Estimated by a model fitted to DFT

| Crystal | Case | Method | Rate-limiting migration barrier [eV] |
|---|---|---|---|
| 4H-SiC | Mg on interstitial sites carrying total charge +2 | ML-r2SCAN | 2.49 |